ML estimates for known or invented materials (not calculations)

With ML-r2SCAN, we obtain for Al₅As₄In₈P₉ [Cm, No. 8] an E_f of -0.48 eV atom⁻¹.
Calculations on BaLi4Te3 [Pnma] with ML-r2SCAN yield an E_f of -1.40 eV atom⁻¹.
Calculations on Rb₂PtC₂(101̄0) (P3̄m1) grown on TaON(100) (P2₁/c) with ML-r2SCAN+rVV10 with HSE06 band edges yield a valence band step from TaON to Rb₂PtC₂ of 2.89 eV.
With ML-r2SCAN, we obtain for the rubidium orthovanadate (210) surface [Pnma, No. 62] (from the bulk band edges) a valence band maximum below the vacuum level of 4.90 eV.
With ML-r2SCAN+rVV10, we obtain for Pb(111) on RuSi(110) (caesium chloride structure) (remark: this method failed a lab check) a W_sep of 1.47 J/m².
With ML-r2SCAN+rVV10, we obtain for Br₂Mn₂S [I4̄m2, No. 119] a predicted E_gap of 2.58 eV.
Calculations on Bi₂BrISe₂ [P3m1, No. 156] with ML-r2SCAN+rVV10 yield a hole effective mass of 1.08 mₑ.
Calculations on Cu₂FNbO₄ [Pnnm, No. 58] with ML-r2SCAN yield an E_f of -1.88 eV atom⁻¹.
With ML-r2SCAN+rVV10 with HSE06 band edges, we obtain for Pnma MoO3(100) on C2/c Y2MoO6(100) a valence band step from Y₂MoO₆ to MoO₃ of -1.96 eV.
Calculations on amorphous aluminum boron silicon yttrium oxide (Al₀.₅₅B₀.₁₇Si₀.₁₄Y₀.₁₄O₁.₅₇) with ML-r2SCAN+rVV10 (remark: a learned potential made the glass) yield a formation energy per atom (E_form) of -3.16 eV atom⁻¹.
Calculations on the barium cerium indium arsenide Ba₇CeIn₁₅As₁₇ [P1̄, No. 2] with ML-r2SCAN+rVV10 yield an average lattice thermal conductivity κL at 300 K without isotope scattering (Boltzmann transport equation, r2SCAN) of 1.21 W m-1 K-1.
Calculations on Li2NpPbSe4 [P2/m] with ML-r2SCAN+rVV10 yield a hole effective mass of 0.65 mₑ.
With ML-r2SCAN, we obtain for intermetallic Li₄Pm₂TlAl [R3̄m, No. 166] (remark: 4f levels left out) a predicted E_gap of 0.00 eV.
With ML-PBE0, we obtain for Ca8Sc15AlO32 [R-3m] (remark: without LO-TO splitting) a highest optical phonon frequency at Γ of 685 cm^-1.
Calculations on amorphous Zr₃₂.₁Al₃.₁Sr₂.₃La₁.₂O₃₈N₂₃.₃ with ML-r2SCAN with HSE06's shift (remark: a learned potential made the glass; this method failed a lab check) yield a predicted optical gap E_opt from Tauc extrapolation of 3.28 eV.
With ML-r2SCAN, we obtain for intermetallic TiPtPb [F4̄3m, No. 216] (remark: without LO-TO splitting) a highest optical phonon frequency at Γ of 203 cm^-1.
With ML-r2SCAN, we obtain for a-SiO₂/(Ca,Zr)Ox/a-HfO₂ (interlayer with Ca:Zr = 50:50 and 3.6×10¹⁴ cations cm⁻²) (remark: a learned potential made the glass; this method failed a lab check; the HfO2 is largely crystalline) a shift in threshold voltage of -0.494 V.
With ML-r2SCAN+rVV10 with HSE06 band edges, we obtain for MgBe₂N₂(101̄1) (P3̄m1) grown on SnF₄(001) (I4/mmm) a valence band step from SnF₄ to MgBe₂N₂ of 4.87 eV.
With an ML model of a learned potential, we obtain for amorphous Si-Sr-Y-O (cation ratio Si:Sr:Y = 76:12:12) a mass density ρm of 2.83 g/cm³.
With ML-HSE06, we obtain for K3BiS3 [P213] a predicted E_gap of 3.41 eV.
Calculations on the (010) facet of zirconium tantalum rhenium carbide Zr₃Ta₄Re₂C₆ [Fddd, No. 70] with ML-r2SCAN yield an E_surf of 1.95 J/m².
With ML-r2SCAN, we obtain for an amorphous SiO₂–HfO₂ dielectric stack incorporating a layer of Al–La–O with cation fractions of 75% Al and 25% La (remark: a learned potential made the glass; this method failed a lab check; the HfO2 is largely crystalline) a shift in threshold voltage of -0.162 V.
Calculations on an AuIn₂(111) contact to single-layer TiS₃ with ML-r2SCAN+rVV10 with HSE06 band edges (remark: this method failed a lab check) yield an n-type Schottky barrier height of 0.17 eV.
Calculations on the intermetallic Ba₂PdSn (001) surface [P2₁/m, No. 11] with ML-PBEsol yield an E_surf of 0.39 J/m².
Calculations on rhodium at the niobium position in lutetium orthoniobate [P2/c, No. 13] (under the most favorable growth conditions for the defect) with ML-r2SCAN with HSE06 band edges (remark: further charges may be stable) yield an E_form (EF at midgap) of 0.76 eV.
With ML-r2SCAN, we obtain for Cr as a dilute alloying solute in scandium [P6₃/mmc, No. 194] a heat of solution with respect to the pure elemental solute of 0.66 eV.
Calculations on a HfTe₂ contact to single-layer SnO with ML-r2SCAN+rVV10 yield an unrelaxed work of separation W_sep of 0.20 J/m².
Calculations on amorphous Hf48Zr28B24 oxide with ML-r2SCAN+rVV10 (remark: a learned potential made the glass) yield a formation energy per atom (E_form) of -3.46 eV atom⁻¹.
Calculations on Nb₃Al₂C(110) (P4₁32) covered by MnPt(110) (P4/mmm), fit 2 with ML-r2SCAN+rVV10 (remark: this method failed a lab check) yield a W_sep of 3.77 J/m².
Calculations on indium at the zinc position in Ge₂PSb₃Zn₂ [C2, No. 5] (under the most favorable growth conditions for the defect) with ML-r2SCAN with HSE06 band edges (remark: further charges may be stable) yield an E_form (EF at midgap) of 0.61 eV.
With ML-r2SCAN+rVV10, we obtain for Mg3Nb4N4 [Immm] an incompressibility of 177 GPa.
With ML-r2SCAN, we obtain for a crystalline Sb electrode on HfSiO₄ (remark: a learned potential made the glass; this method failed a lab check) a metal gate effective work function of 4.60 eV.